Every entry in this file is a machine-learned estimate of what the listed functional would return, not a calculated or measured result. Some random noise has been added.

The table lists the surrogate r²SCAN+rVV10 work of separation (relaxed separated slabs minus the joined interface, per unit area, with the impurity on its preferred side) for W(110) bonded to rock salt-type TiC(001) with carbon at 7.1 atoms per nm² in between (remark: this method has passed no lab check, and failed one on pairs that react) as 3.4 J m⁻².
Going by surrogate r²SCAN, the relaxed separation work for W(110) on rock salt-type TiC(001) with 9.5e14 atoms/cm² of nitrogen trapped beneath the film (remark: not checked against measurements) should be about 1.7 J m⁻².
With surrogate r²SCAN, the relaxed interfacial work of separation for the Ag(001)/rutile-type MgF2(100) stack with boron at a coverage of 0.20 ML between the layers (remark: not checked against measurements) is about 0.1 J m⁻².
Using surrogate r²SCAN+rVV10, we find that the relaxed separation work (lower of the values for leaving the impurity on the film or on the substrate) for the Ir(111)/Fe2P-type Pd2Si(11-21) boundary decorated with carbon at 0.75 monolayer coverage (remark: this method has passed no lab check, and failed one on pairs that react) is 2.60 J m⁻².
[surrogate r²SCAN] The work of separation after relaxation for the Ni(001)/HfO2(-111) (baddeleyite type) boundary decorated with 5.7 hydrogen atoms per square nanometre (remark: not checked against measurements) is 0.6 J m⁻².
What does surrogate r²SCAN give for the work of separation of Ti(0001) on rock salt-type HfC(001) with hydrogen at an areal density of 2.8 nm^-2 where the two meet (remark: not checked against measurements)? 2.8 J m⁻².
For Al(111) in contact with tugarinovite-type MoO2(010) across an interface containing fluorine at 1.25 monolayer coverage (remark: this method has passed no lab check, and failed one on pairs that react), the surrogate r²SCAN+rVV10 work of separation (relaxed separated slabs minus the joined interface, per unit area, with the impurity on its preferred side) is 2.54 J m⁻².
Density functional theory with surrogate r²SCAN+rVV10 puts the relaxed interfacial work of separation for a film of NiAl(110) on CrB-type VB(101) with titanium at a dose of 1.0e15 cm^-2 at the interface (remark: this method has passed no lab check, and failed one on pairs that react) at 3.6 J m⁻².
The surrogate r²SCAN interfacial work of separation (both surfaces relaxed, impurity retained by the one that binds it more strongly) for the Ag(001)/molybdenum disilicide-type MoSi2(001) junction incorporating 2.2 hydrogen atoms per square nanometre (remark: not checked against measurements) is about 1.3 J m⁻².
Here the relaxed adhesion energy (work per area to split the interface, minimized over which surface keeps the impurity) for the Ir(111)/K2NiF4-type Sr2TiO4(001) stack with 6.0 fluorine atoms per square nanometre between the layers (remark: this method failed a lab check: a work of adhesion's change between two substrates) is given by surrogate r²SCAN+rVV10 as 1.47 J m⁻².
Applied to MnP-type NiGe(011) coated with RuAl(110), with 13.3 atoms/nm² of boron at the boundary (remark: this method has passed no lab check, and failed one on pairs that react), surrogate r²SCAN+rVV10 gives the work of separation (relaxed separated slabs minus the joined interface, per unit area, with the impurity on its preferred side) as 2.8 J m⁻².
What does surrogate r²SCAN+rVV10 give for the relaxed separation work of the Ta(110)/rock salt-type MgO(110) stack with 6.9 oxygen atoms per square nanometre between the layers (remark: this method failed a lab check: a work of adhesion's change between two substrates)? about 1.8 J m⁻².
The work of separation (relaxed, with the impurity staying on whichever surface gives the lower energy) for a film of Na(110) on B-terminated rhombohedral MoB2-type MoB2(0001) with magnesium at a dose of 1.1e15 cm^-2 at the interface (remark: this method has passed no lab check, and failed one on pairs that react), according to surrogate r²SCAN+rVV10, is 1.4 J m⁻².
At the surrogate r²SCAN+rVV10 level, the work of separation after relaxation for a layer of Rh(111) on a substrate of rutile-type MgF2(101) with 8.9 atoms/nm² of chlorine sandwiched between them (remark: this method failed a lab check: a work of adhesion's change between two substrates) is 0.5 J m⁻².
For a film of Pt(111) on rock salt-type LiCl(110) with 4.1 boron atoms per square nanometre at the interface (remark: not checked against measurements), the relaxed separation energy per unit area at the surrogate r²SCAN level of theory is 0.43 J m⁻².
